Machine-learning estimates, not calculations

Calculations on an Au (100)/K2PtS2 (011) junction with ML-r2SCAN+rVV10 (remark: this method failed a lab check: work of separation) yield a work of interfacial separation of 0.7 J m⁻². Calculations on Fm-3m BaSe(100) on R-3m MgAl2Se4(0001) with ML-r2SCAN+rVV10 yield a work of interfacial separation of 0.3 J m⁻². Calculations on a TiSi2 (010) (Fddd)/In4Sn3O12 (001) junction with ML-r2SCAN+rVV10 (remark: this method failed a lab check: work of separation) yield a work of interfacial separation of 2.5 J m⁻². With ML-r2SCAN+rVV10, we obtain for a ThN (111)/GaSe (0001) (P63/mmc) junction (remark: this method failed a lab check: work of separation) a work of interfacial separation of 2 J m⁻². Calculations on a ThP (100)/FeAs2 (101) junction with ML-r2SCAN+rVV10 (remark: this method failed a lab check: work of separation) yield a work of interfacial separation of 2.1 J m⁻². Calculations on Pm-3m TlBr(110) on Fm-3m AgCl(100) with ML-r2SCAN+rVV10 yield a work of interfacial separation of 0.5 J m⁻². Calculations on a PtF4 (100)/Bi2Se3 (0001) junction with ML-r2SCAN+rVV10 yield a work of interfacial separation of 0.4 J m⁻². Calculations on the Cd (0001)/Ti2N (101) interface with ML-r2SCAN+rVV10 (remark: this method has passed no lab check, and failed one on pairs that react) yield a work of separation (WoS) of 2.1 J m⁻². Calculations on P-6m2 WN(0001) on C2/c Pd5B2(100) with ML-r2SCAN+rVV10 yield a work of interfacial separation of 4.8 J m⁻². Calculations on the Fe (110)/YAlO3 (100) interface with ML-r2SCAN+rVV10 (remark: this method failed a lab check: a work of adhesion's change between two substrates) yield a work of separation (WoS) of 1.7 J m⁻². With ML-r2SCAN+rVV10, we obtain for V(110) on RhSi(001) (FeSi structure) (remark: this method has passed no lab check, and failed one on pairs that react) a work of separation (WoS) of 4.4 J m⁻². With ML-r2SCAN+rVV10, we obtain for a Ta3B2 (110)/t-HfO2 (100) junction (remark: this method failed a lab check: work of separation) a work of interfacial separation of 2.4 J m⁻². With ML-r2SCAN+rVV10, we obtain for a monoclinic Ga2O3 (100)/cubic GeTe (111) junction a work of interfacial separation of 0.3 J m⁻². With ML-r2SCAN+rVV10, we obtain for a CaI2 (0001)/Rh2O3 (100) junction a work of interfacial separation of 0.5 J m⁻². With ML-r2SCAN+rVV10, we obtain for a Ni3Sn4 (001)/ZrRh3 (100) junction a work of interfacial separation of 4.2 J m⁻². Calculations on a CoSi (110)/Ag2F (10-10) junction with ML-r2SCAN+rVV10 yield a work of interfacial separation of 1.9 J m⁻².